Formula, Symmetry, Functional, Hole eff. mass [mₑ]
triclinic C26H26Cd2P4O10, P-1, ML-r2SCAN+rVV10, 7.9